cubic Cu$_3$Au(111) on a cubic MgSe(100) substrate by ML-r²SCAN+rVV10 (remark: this method failed a lab check) → work of interfacial separation 0.91 J/m2
Al$_{10}$Cu$_7$MgTi$_4$ (P4/mmm, no. 123) by ML-r2SCAN meta-GGA → formation energy from the elements -0.34 eV per atom